Surrogate-model predictions

Within surrogate r2SCAN, B_Hf with a neighbouring V_Hf with charge -5 in monoclinic HfO2 is found to have a diffusion barrier of 2.31 eV.

Within surrogate HSE06, Cr(i) in charge state +3 in CdTe (zinc-blende) is found to have a kinetic barrier to long-range diffusion of 1.07 eV.

Within estimated r2SCAN, mobile interstitial Ru, q = +4 in wurtzite GaN is found to have a migration barrier of 2.14 eV.

C-site In with an adjacent C vacancy in charge state -2 in SiC (4H) was studied in surrogate HSE06, where its diffusion barrier equals 5.31 eV.

Within ML-r2SCAN, Ru(i)(+2) in zinc-blende GaP is found to have a migration barrier of 1.36 eV.

Interstitial La atoms with charge +3 in LiTaO3 (rhombohedral) was studied in surrogate r2SCAN, where its migration barrier equals 2.79 eV.

O substituting Ta and migrating via a Ta vacancy in Ta [Im-3m] (bcc) was studied in ML-r2SCAN, where its migration barrier equals 1 eV.

Within ML-estimated HSE06, the +3 state of N on interstitial sites in orthorhombic YF3 is found to have a migration enthalpy of 1.04 eV.

Within ML-predicted HSE06, As_Ga + V_Ga complex, q = -3 in Ga2O3 (β-phase) is found to have a rate-limiting migration barrier of 2.95 eV.

Within surrogate r2SCAN, Be(B) diffusing via V(B) in charge state +2 in BAs [F-43m] (zinc-blende) is found to have a diffusion barrier of 3.07 eV.

Within surrogate r2SCAN, Au on interstitial sites with charge -1 in GaSb [F-43m] (zinc-blende) is found to have a migration energy of 0.61 eV.

Within ML-r2SCAN, the +1 state of interstitially diffusing Bi in WSe2 [P63/mmc] (bulk 2H) is found to have a diffusion barrier of 1.41 eV.

Within ML-r2SCAN, I hopping via vacancies in Si2N2O [Cmc21] (orthorhombic, on N's site, paired with a vacancy of N, charge +3) is found to have a migration barrier of 4.25 eV.

Cl_O with a neighbouring V_O, q = +1 in ZrSiO4 [I41/amd] (zircon-type) was studied in estimated r2SCAN, where its activation energy for migration equals 4.16 eV.

Vacancy-mediated H_Si (V_Si partner) with charge +1 in Si (diamond-cubic) was studied in ML-predicted r2SCAN, where its energy barrier for diffusion (excluding formation) equals 1.43 eV.

Within ML-estimated r2SCAN, Cu migration by the interstitial mechanism in Al2O3 [C2/m] (θ-phase, charge +2) is found to have a migration barrier of 0.31 eV.

Diffusing Ta interstitials carrying total charge +2 in garnet Y3Al5O12 was studied in ML-predicted HSE06, where its long-range migration barrier equals 1.47 eV.

Within ML-predicted HSE06, interstitial P diffusion in ZnO [P63mc] (wurtzite, charge -1) is found to have an energy barrier for diffusion (excluding formation) of 1.19 eV.

Within surrogate r2SCAN, migration of interstitial C in Ge [Fd-3m] (diamond-cubic, charge -2) is found to have a long-range migration barrier of 0.64 eV.

Tungsten migration by the interstitial mechanism in AlAs [F-43m] (zinc-blende, charge +2) was studied in ML-estimated r2SCAN, where its migration barrier equals 1.42 eV.

Within ML-r2SCAN, Al on interstitial sites [0] in BN [P63/mmc] (hexagonal) is found to have a migration barrier of 0.41 eV.

Within surrogate HSE06, the interstitial Br atom in charge state -1 in wurtzite BeO is found to have a migration barrier of 1.78 eV.

Within estimated r2SCAN, Co migration by the interstitial mechanism in LaAlO3 [R-3c] (rhombohedral, charge +1) is found to have a migration energy of 2.19 eV.

Cl on F moving with a neighbouring V_F in the +1 charge state in fluorite CaF2 was studied in ML-predicted r2SCAN, where its hopping barrier for long-range diffusion equals 1.78 eV.

Within surrogate r2SCAN, Fe on In moving with a neighbouring V_In in the -2 charge state in bixbyite In2O3 is found to have a rate-limiting migration barrier of 2.12 eV.

Within estimated r2SCAN, Li migration by the vacancy mechanism in YOF [R-3m] (rhombohedral, on Y's site, paired with a vacancy of Y, charge -5) is found to have a kinetic barrier to long-range diffusion of 2.35 eV.

The interstitial Sb atom [+1] in ZnSe (zinc-blende) was studied in ML-predicted r2SCAN, where its activation energy for migration equals 0.64 eV.

H(i)(+1) in α-quartz SiO2 was studied in surrogate HSE06, where its migration enthalpy equals 0.6 eV.

Within ML-predicted r2SCAN, O in interstitial configuration in Al [Fm-3m] (fcc) is found to have a migration energy of 0.88 eV.

Within surrogate r2SCAN, mobile interstitial Sb [+1] in MgO (rock-salt) is found to have a long-range migration barrier of 1.05 eV.

Sb atom at an interstitial site, q = +5 in bixbyite Sc2O3 was studied in ML-predicted r2SCAN, where its diffusion barrier equals 2.4 eV.

Within ML-r2SCAN, Cd(Ag) diffusing via V(Ag) in fcc Ag is found to have a diffusion barrier of 0.67 eV.